Provenance: each value below was estimated by a machine-learned model emulating the named method, and none was calculated or measured. Some random noise has been added.

If estimated HSE06 is used for the nearest-neighbour configuration of As at a site normally held by Si and the Cr-on-Si substitution in SiGe (F-43m), the resulting defect-pair binding energy (all species neutral, positive for attraction) is 0.9 eV.
Entry for a dopant-vacancy complex of composition B2Si2V in germanium: estimated HSE06 total binding energy (fully separated minus clustered, neutral charge states throughout) = 0.0 eV.
In the estimated r2SCAN description of Ni(111) in contact with rock salt-type VN(110) across an interface containing 10.1 atoms of H per square nanometre (remark: not checked against measurements), the relaxed separation energy per unit area is 1.90 J/m2.
Our estimated r2SCAN estimate of the work of separation for the Ru(0001)/rock salt-type MgO(110) interface with N at 10.4 atoms per nm² (remark: not checked against measurements) is 0.80 J/m2.
Density functional theory with estimated HSE06 puts the neutral binding energy (referenced to the two isolated neutral defects, positive if pairing is favoured) for the In vacancy directly beside vanadium at an interstitial site in InGaAs2 (P-4m2) at about 3.8 eV.
We report the estimated HSE06 pair binding energy (neutral charge states, negative if unbound) for an empty O lattice site adjacent to Bi at a site normally held by Ce in fluorite CeO2 as 1.1 eV.
In the case of substitutional Mn on the Sc site as a nearest neighbour of S at an interstitial site in bixbyite Sc2O3, the pair binding energy (energy of the isolated neutral defects minus that of the neutral pair) from estimated HSE06 is 2.3 eV.
